Estimates, from a fitted model

Columns: ML-estimated band gap [eV]; ML-estimated linear thermal expansion coefficient [×10⁻⁶ K⁻¹]
Cs2LiVI6: 1.75 33.1
RbPbBr1.68Cl1.32: 2.80 30.1
Sr2YTa0.95Nb0.05O6: 4.47 8.0
K3Ho3H4S8: 3.20 18.3
InCl0.06I2.94: 2.30 28.6
LiMgP0.9V0.1O4: 4.39 10.7
Ba2Sm2Te2Se3: 1.83 11.9
BaErAgSe3: 2.12 14.5
CuGaS1.15Se0.85: 2.10 9.1
Sr2Zn0.9Ni0.1TeO6: 4.09 11.9
InAs0.62P0.38: 0.73 5.0
K2Fe0.1Re0.9H9: 5.01 35.5
Ga0.94In0.06P: 2.24 5.1
AgBMo2O8: 2.46 13.1
BeAs2: 1.22 7.5
Cu1.72Zn1.16Si0.099Sn0.891Se4: 1.12 9.6
Cd0.6Mg0.4Se: 2.63 4.3
Mo0.69W0.31S1.01Se0.99: 1.73 8.1
NbReO4: 1.03 4.6
Na2SrSiSe4 (R3c): 3.30 24.4
Bi1.65Sb0.35S3: 1.24 16.7
Cs1.96Rb0.04Te: 3.42 37.4
Rb2In3CuS6: 2.03 17.0
S0.1O0.9: 4.07 39.0
Cs2PdI4Br2 (Fm-3m): 1.16 43.3
Ag2NiSnS4: 1.24 9.0
Ca0.9Mn0.1P2O6 (Cc): 5.75 12.9
SnNb1.9P0.1O6 (C2/c): 2.56 6.3
Sc2SiAgAsS4: 1.43 11.3
Sr2CoClO6 (I4/m): 2.78 19.4
Si2N: 1.77 4.6
Al0.93In0.07As0.559Sb0.441: 1.63 4.5